Estimated by a model fitted to DFT

formula, method, remark, work per unit area to separate the interface into two free surfaces [J m⁻²]
potassium(110) covered by vanadium(110), ML-estimated r²SCAN+rVV10, -, 0.89
Ba2ZnBi2(110) covered by thallium(10-10), ML-estimated r²SCAN+rVV10, this method failed a lab check: work of separation, 0.65
strontium pyroniobate (010) covered by calcium chromate (101), ML-estimated r²SCAN+rVV10, -, 0.94
platinum(II) sulfide (101) covered by copper(110), ML-estimated r²SCAN+rVV10, this method failed a lab check: work of separation, 2.11
molybdenum diphosphide (021) covered by nickel monosilicide (111), ML-estimated r²SCAN+rVV10, -, 2.68
Ba2PCl(10-14) covered by thulium nitride (100), ML-estimated r²SCAN+rVV10, -, 0.68
zinc selenide (110) covered by Ta2AlC(0001), ML-estimated r²SCAN+rVV10, this method failed a lab check: work of separation, 2.42
Pm-3m NdCd(100) on Pm-3m Ni3Si(110), ML-estimated r²SCAN+rVV10, -, 3.97